Surrogate-model predictions

According to surrogate HSE06, a nearest-neighbor pair of an Y atom occupying a Hf site and an As_Hf substitution in monoclinic HfO2 (remark: shallow levels aren't counted) has a transition level above valence band (0/-2) of 3.52 eV.
According to ML-estimated HSE06, the nearest-neighbour pair of Zr occupying one Ga site and Mo substituting for Ga in beta-Ga2O3 (remark: shallow levels aren't counted) has a +3/+2 charge-state transition energy above the VBM of 1.7 eV.
According to ML-HSE06, a nearest-neighbor pair of an extra, interstitial C atom and a Re_La substitution in hexagonal La2O3 [P-3m1] (remark: shallow levels aren't counted) has a +4/+2 charge-state transition energy above the VBM of 2.53 eV.
According to estimated HSE06, the C_O-Sr_Y complex in cubic Y2O3 [Ia-3] (remark: shallow levels aren't counted) has a position of the -2/-3 level above the VBM of 4.39 eV.
At the estimated HSE06 level, the Hf_Ga-V_N complex in wurtzite GaN (remark: shallow levels aren't counted) shows a position of the +1/0 level above the VBM of 2.41 eV.
At the ML-predicted HSE06 level, an extra, interstitial copper atom beside substitutional potassium on the carbon sublattice in 4H-SiC (remark: shallow levels aren't counted) shows a location of ε(+2/+1) above the valence band edge of 0.9 eV.
At the surrogate HSE06 level, substitutional Ca on the Ga site immediately neighbouring Cu on the Ga sublattice in ZB GaAs (remark: shallow levels aren't counted) shows a (-1/-2) level measured from the valence band maximum of 0.45 eV.
At the estimated HSE06 level, the N-on-B substitution directly beside the Cr interstitial in h-BN [P63/mmc] (remark: shallow levels aren't counted) shows a transition level above valence band (0/-1) of 5.25 eV.
According to estimated HSE06, the Ga_Zr-Mg_Zr complex in zircon, ZrSiO4 (remark: shallow levels aren't counted) has a +1/0 ionization level above the VBM of 0.31 eV.
According to ML-predicted HSE06, Ta at a site normally held by Si paired with F on the O sublattice at nearest-neighbour distance in hafnon, HfSiO4 (remark: shallow levels aren't counted) has a +2/0 level, VBM-referenced of 4.54 eV.
According to estimated HSE06, the N_O substitutional defect and substitutional W on the Al site side by side in rhombohedral LaAlO3 (remark: shallow levels aren't counted) has a -1/-2 level, VBM-referenced of 5.25 eV.
At the surrogate HSE06 level, a complex of one H atom in an interstitial position and B occupying one Ge site at nearest-neighbour separation in alpha-quartz GeO2 (remark: shallow levels aren't counted) shows a thermodynamic +1/0 level above the valence band of 0.57 eV.
According to ML-estimated HSE06, the first-neighbour pair formed by interstitial Co and a single Zr vacancy in monoclinic ZrO2 (remark: shallow levels aren't counted) has a transition level above valence band (-2/-3) of 3.88 eV.
According to ML-HSE06, a complex of Te at the O position and a vanadium interstitial defect in wurtzite zinc oxide [P6_3mc, #186] (remark: shallow levels aren't counted) has a triple donor level (3+/2+) above E_v of 1.23 eV.
According to ML-predicted HSE06, a complex of Hf replacing a Si atom and an extra, interstitial Fe atom in alpha-quartz SiO2 [P3221] (remark: shallow levels aren't counted) has a ε(+1/0) − E_V of 4.14 eV.
According to surrogate HSE06, Ga replacing a Sb atom paired with Sr on the Ga site in zinc-blende GaSb (remark: shallow levels aren't counted) has a ε(0/-1) above the valence band maximum of 0.08 eV.